We used a machine-learned model to estimate what the named method would give for every value below; these are not calculations or measurements. Some random noise has been added.

With the ML-estimated r²SCAN functional, the segregation energy (negative when the best interface site is more stable than a site inside the semiconductor) for a single Pd interstitial at the Si(100) face beneath a layer of Ti2Cu3 (remark: an idealized interface) works out to about -2.1 eV.
The predicted minimum segregation energy (interface minus semiconductor interior, at the most favourable site) for the H interstitial at an interface site in the Cd (hcp)/Ge(100) stack (remark: an idealized interface), using ML-estimated r²SCAN, is about -0.85 eV.
Within ML-estimated r²SCAN, the segregation energy (final minus initial energy as the dopant leaves the semiconductor interior for the best interface site) for the Cr_i defect at the buried interface of a-Ta0.7Ga0.3O2.2-covered Si(100) (remark: an idealized interface; a learned potential made the glass) comes to -0.23 eV.
Within the ML-estimated HSE approximation, the binding energy Eb for neutral pair from neutral constituents (positive = bound) for the carbon–scandium complex (C_{W}–Sc_{i}) in 2H-tungsten disulfide (No. 194) takes the value about 2.80 eV.
